formula  space group  case  functional  remark  (0/1+) thermodynamic transition level above the valence band edge [eV]
MnMoON2  P1, triclinic  O_N  ML-r2SCAN with HSE06 band edges  further charges may be stable  1.19
ordered CuBSe0.5S1.5  C2, monoclinic  Cl_S  ML-HSE06  further charges may be stable  1.82
MnZnP7  P1, triclinic  P_Mn  ML-r2SCAN with HSE06 band edges  further charges may be stable  0.94
ordered Hg0.5Cd0.5S0.5Se0.5  R3m, rhombohedral  In_Cd  ML-r2SCAN+rVV10 with HSE06 band edges  further charges may be stable  0.71
ordered Hf0.875Zr0.125O2  P-1, triclinic  Nb_Hf  ML-HSE06  further charges may be stable  3.58
Ba4O(SeO3)Se2  Pm  Te on O's site  ML-r2SCAN with HSE06 band edges  further charges may be stable  0.79
In2AsN  P-4m2, tetragonal  As_i  ML-r2SCAN+rVV10 with HSE06 band edges  further charges may be stable  0.25
K5Na10Sn3As3P6  P-1, triclinic  H_i  ML-HSE06  further charges may be stable  1.12
ordered BeGeAs0.5P1.5  C2, monoclinic  Cd_Ge  ML-HSE06  further charges may be stable  0.03
CaMgS2  R-3m, rhombohedral  S_Mg  ML-HSE06  further charges may be stable  0.83
BN  P6_3/mmc, hexagonal  Ge_B  ML-HSE06  further charges may be stable  2.52
Cu2WO4  P-1  F on O's site  ML-HSE06  further charges may be stable  1.24
Ge(SeO3)2  P21/c  I on O's site  ML-HSE06  further charges may be stable  3.01
MgB2C2  Cmce, orthorhombic  P_C  ML-r2SCAN with HSE06 band edges  further charges may be stable  1.72
BiVO4  I41/a  Cl on O's site  ML-HSE06  further charges may be stable  1.92
Rb2UO4  I4/mmm, tetragonal  N_O  ML-r2SCAN with HSE06 band edges  further charges may be stable  1.01